Surrogate-model predictions

Calculations on one Li atom in place of a host Hf atom directly beside a single Al atom replacing Hf in monoclinic HfO2 [P21/c] with ML-HSE06 (remark: shallow levels aren't counted) yield a 0/-1 ionization level above the VBM of 1.16 eV.